{"compound": "Rb2TlCo3Te6", "space_group": "#164", "method": "ML-DFT (r2SCAN)", "hole mass [m_e]": 1.01}
{"compound": "amorphous Ta–Al–Nb–O (18.2 at.% Ta, 7.7 at.% Al, 4.9 at.% Nb and 69.2 at.% O)", "method": "ML-r²SCAN+rVV10", "remark": "a learned potential made the glass", "formation energy [eV/atom]": -3.03}
{"compound": "La6NiGe2", "space_group": "#189", "method": "ML-DFT (r2SCAN)", "remark": "without LO-TO splitting", "highest zone-center phonon frequency [cm⁻¹]": 143}
{"compound": "amorphous As36Si18Te46", "method": "ML-r²SCAN+D3", "remark": "a learned potential made the glass", "predicted gap without tail states [eV]": 1.21}
{"compound": "Mn4Fe5Sb3O22", "space_group": "#39", "method": "ML-r²SCAN+U", "hole mass [m_e]": 3.5}
{"compound": "(120)-oriented Li2CuTaS4 surface", "space_group": "#31", "method": "ML-r²SCAN+rVV10", "surface energy [J/m²]": 0.36}
{"compound": "Ti5Si3 on AlP(110)", "method": "ML-DFT (r2SCAN)", "interface energy [J/m²]": 0.81}
{"compound": "amorphous AsTeS (atomic ratio As:Te:S = 16:74:10)", "method": "ML-r²SCAN+rVV10", "remark": "a learned potential made the glass", "formation energy [eV/atom]": 0.11}